crystal; space group; theory; clamped-ion polarisability [Å³ per formula unit]
Ba2GeSe2S2; Ama2; ML-HSE06 hybrid DFT; 28.7
GaTe2SClO4; P6_3mc; ML-r2SCAN and r2SCAN+rVV10; 20.7